Machine-learning estimates, not calculations

According to ML-r2SCAN+rVV10, Cu6Sn5(001)/Mn3Ga(001) has a W_sep of 2.7 J/m².
At the ML-r2SCAN+rVV10 level, V(110)/cubic LaAlO3(110) (remark: this method failed a lab check: work of separation) shows a W_sep of 2.5 J/m².
According to ML-r2SCAN+rVV10, RuGa2(001)/RbF(100) has a W_sep of 0.4 J/m².
At the ML-r2SCAN+rVV10 level, Im-3m V(110) on P41212 SiO2(100) (remark: this method failed a lab check: work of separation) shows a W_sep of 3.1 J/m².
At the ML-r2SCAN+rVV10 level, a Ce(111)/β-silicon nitride-type Si3N4(0001) stack (remark: this method failed its lab check) shows a W_sep of 2.8 J/m².
According to ML-r2SCAN+rVV10, P4/mmm CoPt(101) on Fm-3m CdF2(110) (remark: this method failed a lab check: work of separation) has a W_sep of 1.1 J/m².
According to ML-r2SCAN+rVV10, Fm-3m NbN(100) on I4/mcm Mo5Si3(101) has a W_sep of 2.7 J/m².
According to ML-r2SCAN+rVV10, Hf(10-11)/K2SiF6(111) (remark: this method failed a lab check: work of separation) has a W_sep of 0.4 J/m².
At the ML-r2SCAN+rVV10 level, Zn(0001)/Ta5Si3(110) shows a W_sep of 3.4 J/m².
According to ML-r2SCAN+rVV10, Pd3Te2(010)/HoN(100) (remark: this method failed a lab check: work of separation) has a W_sep of 1.7 J/m².
At the ML-r2SCAN+rVV10 level, NiAs(10-10)/SnO2(101) (remark: this method failed a lab check: work of separation) shows a W_sep of 1 J/m².
According to ML-r2SCAN+rVV10, P-62m TaN(11-20) on P42/mnm RuO2(110) has a W_sep of 1.4 J/m².